Estimated by a model fitted to DFT

## C2/c Pd5B2(100) on P21/m ZrS3(001)
estimated r2SCAN+rVV10 results
remark: this method failed a lab check: work of separation
ideal work of separation (W_sep): 1.12 J/m²